Formula  Functional  Result
hexagonal CdS(112̄0)/monoclinic Nb₂O₅(001) heterostructure  ML-r²SCAN+rVV10 with HSE06 band edges  valence band lineup (CdS measured from Nb₂O₅) 1.90 eV
orthorhombic K₂Se₃(100)/cubic InSb(100) heterostructure, coincidence cell 2  ML-r²SCAN+rVV10 with HSE06 band edges  valence band lineup (K₂Se₃ measured from InSb) -0.99 eV